Neither calculated nor measured, every value below is a machine-learned model's estimate of what the named method would find. Some random noise has been added.

The ML-estimated r2SCAN prediction for the segregation energy of an extra Au atom between lattice sites located at the SiGe (110)/Mn5Ge3 boundary (remark: an idealized interface) is -3.0 eV.
Property: segregation energy (final minus initial energy as the dopant leaves the semiconductor interior for the best interface site); system: the Sb_Si substitutional defect at the plane of contact between Ca and Si (110) (remark: an idealized interface); ML-estimated r2SCAN value: -1.6 eV.
For substitutional Al where Sc meets Ge (110) (remark: an idealized interface), the segregation energy (energy change on moving the dopant from inside the semiconductor to its most stable interface site) at the ML-estimated r2SCAN level of theory is -0.5 eV.
The ML-estimated r2SCAN result for the segregation energy per atom (most stable interface position minus a position inside the semiconductor) of vanadium at an interstitial site at the Si (110) face beneath a layer of Hf (remark: an idealized interface) is -2.93 eV.
ML-estimated r2SCAN puts the dopant segregation energy for an extra Mn atom between lattice sites at the junction of Ca5Ge3 and Si (001) (remark: an idealized interface) at about -0.79 eV.
Based on ML-estimated r2SCAN, the interface segregation energy for the Ag_i defect at the Hf3Rh5/Ge (001) interface (remark: an idealized interface) is estimated at about -2.7 eV.
System: the Au_i defect at the Al/Si (110) interface (remark: an idealized interface); functional: ML-estimated r2SCAN; segregation energy (final minus initial energy as the dopant leaves the semiconductor interior for the best interface site): -3.8 eV.
For substitutional Sn in the interfacial region of Ru2Si/SiGe (001) (remark: an idealized interface), the interface segregation energy (lowest-energy interface site minus semiconductor bulk site) at the ML-estimated r2SCAN level of theory is about -0.2 eV.
The value we adopt for the ML-estimated r2SCAN dopant segregation energy (best interface site relative to the semiconductor interior, negative if the interface is preferred) of the Sn_Si substitutional defect at the boundary between SiGe (001) and a film of Ti (remark: an idealized interface) is -0.1 eV.
In the ML-estimated r2SCAN description of one Se atom in place of a host Si atom in the interfacial region of ZrCu5 (relaxed from COD 1524372)/Si (111) (remark: an idealized interface), the interface segregation energy is -2.0 eV.
According to ML-estimated r2SCAN, the dopant segregation energy (best interface site relative to the semiconductor interior, negative if the interface is preferred) for an extra Li atom between lattice sites sitting between the Ti2Cu3 film and the Si (110) surface (remark: an idealized interface) equals -0.2 eV.
